Estimates, from a fitted model

For each compound: ML-estimated band gap energy [eV]; ML-estimated mean atomic volume [Å³]; ML-estimated bulk modulus [GPa]; ML-estimated thermal conductivity [W/(m K)]; ML-estimated high-frequency dielectric constant
Bi6Mg6Yb | 0.10 30 38.3 1.63 16
Cu1.6Cd0.875Zn0.375Sn0.98Se4 | 1.00 24 56 2.09 9
Cd3DyP3 | 1.04 23 65 2.77 12
Cl12O3S4Si | 3.44 27 7.5 1.01 3.2
NaNdO2 | 5.09 15.2 85 3.61 3.6
B2BaFe2O7 | 2.24 12.0 90 4.59 3.8
As2O8SrZr | 4.67 14.5 60 2.90 3.2
LaN0.8C1.2 | 2.35 17.0 88 7.4 5.7
La0.2Sr0.8PO3 | 6.55 14.6 72 1.76 2.8
K3Na4O26Se8Y3 | 5.12 15.5 36.8 1.40 2.9
ClH4O4Ru (No. 88) | 2.16 11.5 22.8 2.54 3.7
CsH2I3O9 | 4.11 15.5 23.6 0.78 3.5
CsN2.91V0.09 | 3.24 22 16.5 1.24 2.8
Hg3S2IF | 2.39 25 31.2 0.343 5.5
Li2CuGeSe4 | 1.53 22 42.1 1.97 6.3
Cu0.15Tl1.85PdS10 | 1.54 24 20.9 1.38 6.9